Estimates for ideal, clean interfaces

Task: estimate the ML-r2SCAN+rVV10 result for Bi₂SiO₅ (100) [Cmc2₁] on CdP₂ (110) [Pna2₁].
Answer: work of interfacial separation 1 J m-2

Task: estimate the ML-r2SCAN+rVV10 result for Nb₄N₅ (100) [I4/m] on TlBiTe₂ (01-12) [R-3m] (remark: this method failed a lab check: work of separation).
Answer: work of interfacial separation 0.97 J m-2

Task: estimate the ML-r2SCAN+rVV10 result for Zr₂Ni (110) [I4/mcm] on HfW₂ (111) [Fd-3m].
Answer: work of interfacial separation 5.66 J m-2

Q: What does ML-r2SCAN+rVV10 give for Ti₂O (10-10) [P-3m1] on CuInO₂ (01-12) [R-3m] (remark: this method failed a lab check: work of separation)?
A: The work of interfacial separation is 4.15 J m-2.

Task: estimate the ML-r2SCAN+rVV10 result for the CaWO₄ (112)/W (110) interface (remark: this method failed a lab check: a work of adhesion's change between two substrates).
Answer: work of separation (WoS) 1.21 J m-2

Q: What does ML-r2SCAN+rVV10 give for Bi (0001) [R-3m] on Zr₃Al₃C₅ (0001) [P6₃/mmc]?
A: The work of interfacial separation is 1.12 J m-2.

Task: estimate the ML-r2SCAN+rVV10 result for TiRu (110) [Pm-3m] on FePd (001) [P4/mmm].
Answer: work of interfacial separation 4.7 J m-2

Q: What does ML-r2SCAN+rVV10 give for P63/mmc PtSn(10-10) on Cmc21 Bi2GeO5(110) (remark: this method failed a lab check: work of separation)?
A: The work of interfacial separation is 1.29 J m-2.

Task: estimate the ML-r2SCAN+rVV10 result for K (110) [Im-3m] on Nb₄O₅ (201) [P4₂/nmc].
Answer: work of interfacial separation 0.69 J m-2

Task: estimate the ML-r2SCAN+rVV10 result for YSi₂ (103) [I4₁/amd] on Ir₂P (110) [Fm-3m].
Answer: work of interfacial separation 3.06 J m-2

Q: What does ML-r2SCAN+rVV10 give for TiIr₃ (100) [Pm-3m] on Al (110) [Fm-3m]?
A: The work of interfacial separation is 5.72 J m-2.

Task: estimate the ML-r2SCAN+rVV10 result for TlCl (110) [Pm-3m] on AlP (110) [F-43m].
Answer: work of interfacial separation 0.92 J m-2

Q: What does ML-r2SCAN+rVV10 give for SrTiO₃ (100) [Pm-3m] on Al₄C₃ (0001) [R-3m]?
A: The work of interfacial separation is 1.82 J m-2.

Task: estimate the ML-r2SCAN+rVV10 result for Pm-3m ThRh3(111) on P63/mmc BaAgSb(0001) (remark: this method failed a lab check: work of separation).
Answer: work of interfacial separation 0.91 J m-2

Q: What does ML-r2SCAN+rVV10 give for Co₂B (110) [I4/mcm] on SnSe (100) [Pnma] (remark: this method failed a lab check: work of separation)?
A: The work of interfacial separation is 2.14 J m-2.

Task: estimate the ML-r2SCAN+rVV10 result for Ni (100) [Fm-3m] on CaAgAs (0001) [P-62m] (remark: this method failed a lab check: work of separation).
Answer: work of interfacial separation 1.44 J m-2

Task: estimate the ML-r2SCAN+rVV10 result for V₃B₄ (001) [Immm] on PtSb (10-10) [P6₃/mmc].
Answer: work of interfacial separation 2.85 J m-2

Task: estimate the ML-r2SCAN+rVV10 result for P63/mmc Ti2AlN(0001) on I4/mmm ZrAl3(101).
Answer: work of interfacial separation 3.74 J m-2

Q: What does ML-r2SCAN+rVV10 give for the CoSi₂ (110)/Ag (111) interface (remark: this method has passed no lab check, and failed one on pairs that react)?
A: The work of separation (WoS) is 2.3 J m-2.

Task: estimate the ML-r2SCAN+rVV10 result for P63/mmc NiSb(0001) on Fm-3m Rh(100).
Answer: work of interfacial separation 4.22 J m-2

Q: What does ML-r2SCAN+rVV10 give for Ir₂P (111) [Fm-3m] on RbDyO₂ (10-11) [R-3m] (remark: this method failed a lab check: work of separation)?
A: The work of interfacial separation is 0.6 J m-2.

Task: estimate the ML-r2SCAN+rVV10 result for ScAl₃ (100) [Pm-3m] on HfRu (100) [Pm-3m].
Answer: work of interfacial separation 4.78 J m-2

Q: What does ML-r2SCAN+rVV10 give for P63/mmc Na3P(0001) on I-42d CuPN2(100)?
A: The work of interfacial separation is 2.28 J m-2.

Q: What does ML-r2SCAN+rVV10 give for Sr(001) on Cu2O(111) (cuprite structure) (remark: this method failed a lab check: a work of adhesion's change between two substrates)?
A: The work of separation (WoS) is 2.21 J m-2.